Surrogate-model predictions

## HfO2 [Pca21], nearest-neighbour pair of interstitial Li and Re at a site normally held by Hf
ML-HSE06 results
remark: shallow levels aren't counted
+3/+2 level relative to the VBM: 2.51 eV